Predictions of a model fitted to DFT (not calculations)

## a-Y0.7Nb0.3O1.8 on top of Si
ML-r2SCAN with hybrid band edges results
remark: a learned potential made the glass; this method failed a lab check
ΔEc (Y0.7Nb0.3O1.8 relative to Si): 1.0 eV

## (310)-oriented YTh3O4 surface (Pm-3m)
ML-r2SCAN+rVV10 results
surface energy per unit area: 1.4 J/m²